Machine-learning estimates, not calculations

monoclinic ZrO2, substitutional Li on the Zr sublattice paired with Ta in place of one Zr atom by ML-predicted HSE06 → fixed-charge binding energy (q = +1) 0.2 eV
wurtzite AlN, nearest-neighbor pair of Zr on the Al site and a Sc_Al substitution by ML-HSE06 (remark: shallow levels aren't counted) → position of the 0/-1 level above the VBM 5.01 eV